# Neural-network predictions for materials that may not exist (not simulated directly)

crystal; space group; case; functional; defect formation energy [eV]
YNi3; Pm-3m; neutral V_Ni center, nickel chemical potential at its upper limit; ML-r2SCAN; 0.35
In5Si3Pd2Pt5; R-3m; neutral V_Pt center, platinum chemical potential at its upper limit; ML-r2SCAN; 1.36
Rb3NbTe4; I-43m; neutral Rb vacancy, Rb-rich; ML-r2SCAN+rVV10; 3.16
Zn3In2S6; R3; neutral V_S center, sulfur chemical potential at its upper limit; ML-r2SCAN+rVV10; 2.21
RbCeMnSe3; Cmcm; neutral V_Se center, selenium chemical potential at its upper limit; ML-r2SCAN; 4.11
CaB2O4; P2/c; neutral V_O center, oxygen chemical potential at its upper limit; ML-r2SCAN; 6.17
MoNiO3; P2_1/m; neutral V_Ni center, nickel chemical potential at its upper limit; ML-r2SCAN+U; 1.26
AlNi6Pt; Pm-3m; neutral V_Pt center, platinum chemical potential at its upper limit; ML-r2SCAN; 2.51